| Crystal | Space group | Theory | Direct absorption at 589 nm [per μm] |
|---|---|---|---|
| C<sub>5</sub>H<sub>9</sub>I<sub>4</sub>FeN<sub>2</sub> | P2<sub>1</sub>, No. 4 | ML-r2SCAN+rVV10 shifted to the HSE06 gap | 0.1 |
| FrThReN<sub>4</sub> (francium thorium rhenium nitride) | P2<sub>1</sub>/m, No. 11 | ML-r2SCAN shifted to the HSE06 gap | 0.0 |
| Hg<sub>2</sub>CaV<sub>2</sub>O<sub>8</sub> (mercury calcium vanadium oxide) | R-3m, No. 166 | ML-r2SCAN shifted to the HSE06 gap | 0.0 |
| Na<sub>4</sub>Nb<sub>3</sub>Cu<sub>2</sub>I<sub>6</sub>Cl<sub>8</sub> | C2, No. 5 | ML-r2SCAN+rVV10 shifted to the HSE06 gap | 2.5 |
| Ti<sub>3</sub>In<sub>2</sub>Ru<sub>4</sub>O<sub>14</sub> (titanium indium ruthenium oxide) | C2/c, No. 15 | ML-r2SCAN+U shifted to the HSE06 gap | 12.0 |
| CaZnF<sub>6</sub> (calcium zinc fluoride) | C2/m, No. 12 | ML-r2SCAN shifted to the HSE06 gap | 2.1 |
| BaCoN<sub>3</sub> (barium cobalt nitride) | C2/m, No. 12 | ML-r2SCAN shifted to the HSE06 gap | 5.0 |
| CuBiHfS<sub>4</sub> (copper bismuth hafnium sulfide) | Imma, No. 74 | ML-r2SCAN shifted to the HSE06 gap | 5.6 |
| LiAlSeS | P4<sub>2</sub>2<sub>1</sub>2, No. 94 | ML-r2SCAN shifted to the HSE06 gap | 0.0 |
| Ta<sub>9</sub>NpO<sub>25</sub> (tantalum neptunium oxide) | C2/c, No. 15 | ML-r2SCAN shifted to the HSE06 gap | 0.0 |
| BaAc2CuO5 | Pnma | ML-r2SCAN shifted to the HSE06 gap | 0.0 |
| Ca<sub>3</sub>TiZr<sub>2</sub>N<sub>6</sub> (calcium titanium zirconium nitride) | C2/m, No. 12 | ML-r2SCAN shifted to the HSE06 gap | 2.4 |
| RbVO(SO4)2 | P212121 | ML-r2SCAN shifted to the HSE06 gap | 0.0 |
| Y3SrSbO6 | R-3 | ML-r2SCAN shifted to the HSE06 gap | 1.0 |
| MgSiO<sub>3</sub> | P2<sub>1</sub>/m, No. 11 | ML-r2SCAN shifted to the HSE06 gap | 0.0 |
| TlCu<sub>7</sub>S<sub>4</sub> (thallium copper sulfide) | P4/n, No. 85 | ML-r2SCAN+rVV10 shifted to the HSE06 gap | 3.9 |